Calculated results with some random noise added

## 3C-SiC [F-43m], vacancy of C next to a vacancy of C
approximate HSE results
pair binding energy (isolated defects minus complex) for Fermi energy at the conduction band edge: 0.98 eV